Machine-learning estimates, not calculations

compound  functional  remark  work of separation [J m⁻²]
ZnS(110) (F-43m) deposited on Ag2MoO4(110) (Fd-3m)  estimated r2SCAN+rVV10  -  0.9
Hf2S(0001) (P6_3/mmc) deposited on Si3N4(10-10) (P6_3/m)  estimated r2SCAN+rVV10  this method failed a lab check: work of separation  3.45